Neural-network predictions (not calculations).

[ML-r²SCAN+rVV10] melt-quenched amorphous P₄₀Mg₂₅Se₃₅ (remark: a learned potential made the glass): density = 3.4 g cm⁻³
[ML-HSE06 hybrid DFT] K₂Co(SO₄)₂·6H₂O (P2₁/c): predicted E_gap = 5.3 eV
[an ML model of the study of adsorption in HSE06+D4 (starting from r²SCAN's structures)] AlAsO₄(011̄2) surface (P3₁21): O* adsorption energy ΔE_ads (hybrid DFT, HSE06+D4) = 3.0 eV
[ML-HSE06, on the structure from r²SCAN+U] RbNpV₄O₁₃ (P2/c): ε∞ = 3.8
[ML-r²SCAN+U] La₂HPO₂ (Cm) (remark: without LO-TO splitting): highest phonon wavenumber at q = 0 (without LO–TO splitting) = 1812 cm-1
[ML-r2SCAN meta-GGA] Hf₄AgZn (P4/mmm): plasma energy = 3.4 eV
[an ML model of a dielectric-dependent hybrid + spin-orbit coupling] PbHfO₃/SrₓPb₁₋ₓSnO₃ (x = 0.5) heterostructure grown on BaZr₀.₇₅Sn₀.₂₅O₃(001) (remark: this method failed a lab check): Ev(PbHfO₃) - Ev(Sr₀.₅Pb₀.₅SnO₃) = 0.4 eV
[ML-r²SCAN+rVV10] CsScHf₃N₅ (C2/m) (remark: without LO-TO splitting): highest phonon wavenumber at q = 0 (without LO–TO splitting) = 678 cm-1